Output of a DFT surrogate for possibly hypothetical materials (not first-principles results):

* Zr₃₂Ga₂₁C₇ (space group P2₁2₁2, no. 18): ML-r2SCAN electrical resistivity at 300 K 178 μΩ cm
* Ta₈Ti₃Nb₄V₃ (space group P-1, no. 2): ML-r2SCAN electrical resistivity at 300 K 111 μΩ cm
* EuZn₂Si₂ (space group I4/mmm, no. 139): ML-r2SCAN electrical resistivity at 300 K 20 μΩ cm
* DyMg2Si2 (space group I4/mmm): ML-r2SCAN electrical resistivity at 300 K 20 μΩ cm
* Sn₄As₂Se (space group R-3m, no. 166): ML-r2SCAN electrical resistivity at 300 K 47 μΩ cm
* ordered AlGaSn₀.₁₂₅Ge₀.₈₇₅ (space group P-31c, no. 163): ML-PBEsol electrical resistivity at 300 K 26 μΩ cm
* Sc₃ZrP₃ (space group P2₁3, no. 198): ML-r2SCAN electrical resistivity at 300 K 85 μΩ cm
* Hf₂Pd (space group I4/mcm, no. 140): ML-r2SCAN electrical resistivity at 300 K 103 μΩ cm